ML-r2SCAN+U gives NaCr3(SO4)2(OH)6 (R-3m) an enthalpy of formation of -1.74 eV atom⁻¹.
an ML model of a learned potential gives glassy Si12Sb8Te5S75 a mass density (ρ) of 2.47 g/cc.